Estimates for ideal, clean interfaces

Compound, Functional, Remark, W_sep [J/m2]
CoSn(20-21) (P6/mmm) grown on CuInS2(101) (I-42d), ML-predicted r²SCAN+rVV10, this method failed a lab check: work of separation, 1.31
Mg(0001) (P6_3/mmc) grown on Ga2Te5(101) (I4/m), ML-predicted r²SCAN+rVV10, this method failed a lab check: work of separation, 0.93
Pm-3m YPt3(110) on Im-3m K(100), ML-predicted r²SCAN+rVV10, -, 1.84
Ge3N4(10-10) (P31c) grown on InGaAs2(112) (P-4m2) [zincblende (110)], ML-predicted r²SCAN+rVV10, -, 1.62
CuAu(001) (P4/mmm) grown on TiAlN2(110) (P4/mmm) [rock salt (100)], ML-predicted r²SCAN+rVV10, -, 2.61
KMgH3(110) (Pm-3m) grown on CuInSe2(110) (I-42d), ML-predicted r²SCAN+rVV10, -, 0.98
In(101) (I4/mmm) grown on CoB(001) (Pnma), ML-predicted r²SCAN+rVV10, -, 2.62
MgGeN2(010) (Pna2_1) grown on MgNb2O6(100) (Pbcn), ML-predicted r²SCAN+rVV10, -, 1.51